Estimates for ideal, clean interfaces

Calculations on Ni2In3(01-11) [P-3m1] on top of Pt2Si(101) [I4/mmm] with ML-estimated r²SCAN+rVV10 yield a work of separation of 2.19 J m⁻².

With ML-estimated r²SCAN+rVV10, we obtain for Li(110) [Im-3m] on top of Ba3MgNb2O9(01-11) [P-3m1] (remark: this method failed a lab check: work of separation) a work of separation of 1.55 J m⁻².

Calculations on Fm-3m Cu(100) on F-43m ScNiSb(110) with ML-estimated r²SCAN+rVV10 (remark: this method failed a lab check: work of separation) yield a work of separation of 2.38 J m⁻².

With ML-estimated r²SCAN+rVV10, we obtain for CoGa(111) [Pm-3m] on top of LuIr2(111) [Fd-3m] a work of separation of 4.02 J m⁻².

Calculations on LuIr2(111) [Fd-3m] on top of SmSI(0001) [R-3m] with ML-estimated r²SCAN+rVV10 (remark: this method failed a lab check: work of separation) yield a work of separation of 0.85 J m⁻².

With ML-estimated r²SCAN+rVV10, we obtain for AuZn(110) [Pm-3m] on top of Nb5Ge3(211) [I4/mcm] a work of separation of 2.84 J m⁻².

Calculations on Pm-3m LaZn(110) on P63/mmc LiO(11-20) with ML-estimated r²SCAN+rVV10 (remark: this method failed a lab check: work of separation) yield a work of separation of 5.69 J m⁻².

With ML-estimated r²SCAN+rVV10, we obtain for CuMnAs(100) [P4/nmm] on top of Be(0001) [P63/mmc] a work of separation of 2.34 J m⁻².